According to ML-r2SCAN+rVV10, AgBeIn2Te4 [Fmm2] has a reflectance (633 nm) of 26.8 %. At the ML-r²SCAN level, GaPd8V2 [C2/m] shows a reflectance (633 nm) of 63.1 %. According to ML-r²SCAN, As3Ta4 [I-43d] has a reflectance (633 nm) of 54.2 %. At the ML-r²SCAN level, LaGaSc2S4 [P2/m] shows a reflectance (633 nm) of 33.8 %. At the ML-r²SCAN level, In3La2Si2 [C2/m] shows a reflectance (633 nm) of 58.6 %. According to ML-r²SCAN, SrPdZnBi2 [Imm2] has a reflectance (633 nm) of 49.8 %. At the ML-r²SCAN level, IrPa5Pt4 [P4/mmm] shows a reflectance (633 nm) of 59.0 %. At the ML-r²SCAN level, TiCo2Zn [Fm-3m] shows a reflectance (633 nm) of 52.8 %. At the ML-r²SCAN level, AlGa4Rh [I4/mcm] shows a reflectance (633 nm) of 55.3 %. At the ML-r²SCAN level, Cu2VZn [I4/mmm] shows a reflectance (633 nm) of 51.6 %. At the ML-r²SCAN level, AlCaPtZn2 [P3m1] shows a reflectance (633 nm) of 72.8 %. According to ML-r2SCAN+rVV10, Ge4HfMn6P4Sc2Sr5 [P-4m2] has a reflectance (633 nm) of 40.4 %.